Source of all values: a machine-learned model estimating the named method's output, not calculations or measurements. Some random noise has been added.

Q: What is the ML-HSE06 binding energy (cost of moving the two defects far apart, all species neutral) for the nearest-neighbour pair of the V_Se defect and Si occupying one Se site in monolayer WSe2? A: 0.6 eV.
For the interfacial dopant segregation energy of Mg on a host lattice site where Y3Si5 meets Ge(110) (remark: an idealized interface), ML-r2SCAN yields -1.8 eV.
Entry for an interstitial Pt atom at the interface that Si(001) forms with TiB (remark: an idealized interface): ML-r2SCAN segregation energy (negative when the best interface site is more stable than a site inside the semiconductor) = -2.8 eV.
The ML-r2SCAN result for the interface segregation energy (lowest-energy interface site minus semiconductor bulk site) of the C_i defect at the plane of contact between AuAl2 and Si(001) (remark: an idealized interface) is about -2.03 eV.
The ML-HSE06 functional places the association energy (energy released on pairing, with all species neutral) for the Cl interstitial next to substitutional Bi on the O site in BeO (P63mc) at about 0.6 eV.
Based on ML-HSE06, the binding energy (separated minus paired, all defects neutral) for a single Mo interstitial adjacent to the Zn_Zr substitutional defect in zircon, ZrSiO4 is estimated at 6.7 eV.
Within ML-HSE06, the binding energy (energy released when two neutral defects form a neutral pair) for one Ta atom in an interstitial position next to a substitutional La atom in silicon comes to about 2.2 eV.
Entry for rutile-type SiO2(100) covered first with 12.0 atoms of F per square nanometre and then with Mo(110) (remark: this method failed a lab check: a work of adhesion's change between two substrates): ML-r2SCAN+rVV10 relaxed work of separation (impurity left on the energetically preferred surface) = 0.43 J/m².
